Surrogate-model predictions

surrogate HSE06 run on monoclinic HfO2 (space group P21/c), Be on Hf's site next to F on O's site (remark: shallow levels aren't counted) finished: energy of the +2/+1 transition below the conduction band bottom = 5.25 eV
surrogate HSE06 run on 4H-silicon carbide (space group P63mc, no. 186), Ti substitutional on Si paired with a vanadium interstitial (remark: shallow levels aren't counted) finished: (+/0) thermodynamic transition level below the conduction band edge = 1.07 eV